Machine-learning estimates, not calculations

ML-predicted r2SCAN+rVV10 run on Pm-3m FeNi3(111) on P4/nmm ZrSiSe(001) finished: interface separation energy = 1.58 J/m2
ML-predicted r2SCAN+rVV10 run on Fddd TiSi2(010) on P-3m1 Ge2Sb2Te5(0001) (remark: this method failed a lab check: work of separation) finished: interface separation energy = 1.12 J/m2
ML-predicted r2SCAN+rVV10 run on I4/m Ti5Te4(110) on Fm-3m Th(111) finished: interface separation energy = 1.66 J/m2
ML-predicted r2SCAN+rVV10 run on RbI(100) (Fm-3m) with a LaSeF(10-10) (P63/mmc) overlayer finished: interface separation energy = 0.22 J/m2